# Machine-learning estimates for materials that may not exist (not calculations)

Formula; Space group; Functional; Effective d33 along the optimum direction [pC/N]
Ag2SrBaS2F2; P4mm, no. 99; ML-DFT (r2SCAN); 4
Cd2CuBS4; I-4, no. 82; ML-r²SCAN+rVV10 and r²SCAN; 4
SnTe2Se3S3; R3, no. 146; ML-r²SCAN+rVV10 and r²SCAN; 34
YbSiAs2; I-42d; ML-DFT (r2SCAN); 7
LiGaAl4Se8; P-42m; ML-DFT (r2SCAN); 3
Si24PoSe47; P1; ML-r²SCAN+rVV10 and r²SCAN; 4
Hg2Li3NaO4; Pm, no. 6; ML-DFT (r2SCAN); 4
In2MgYK3Cs4As6; C2, no. 5; ML-DFT (r2SCAN); 6
SrLaGa3O7; Cmm2; ML-DFT (r2SCAN); 5
Zn4Se3S; P-43m; ML-DFT (r2SCAN); 0
CaLaGaO4; I4mm; ML-DFT (r2SCAN); 14
MgCdS2; Pmc21; ML-DFT (r2SCAN); 9
Ca2MgO3; Cmc2_1, no. 36; ML-DFT (r2SCAN); 26
Ag2GeF6; P-4m2; ML-DFT (r2SCAN); 13
Nd2TaO8; Cm, no. 8; ML-r²SCAN+U and HSE06; 9
LaBS3; Pna21; ML-DFT (r2SCAN); 6
Cu2CaO3; P2_1, no. 4; ML-r²SCAN+rVV10 and r²SCAN; 4
BaLi2CO4; Pc, no. 7; ML-DFT (r2SCAN); 7
Cd4TeSe3; R3m; ML-r²SCAN+rVV10 and r²SCAN; 5
Ra4TeSe2S; P-4m2, no. 115; ML-r²SCAN+rVV10 and r²SCAN; 2
Ga3Sb4Te9As3; P2_13, no. 198; ML-r²SCAN+rVV10 and r²SCAN; 4
ZnCaSrSb2; Cmc2_1, no. 36; ML-r²SCAN+rVV10 and r²SCAN; 25
BeK2I4; P2_1, no. 4; ML-r²SCAN+rVV10 and r²SCAN; 16
SO3; R3c; ML-DFT (r2SCAN); 14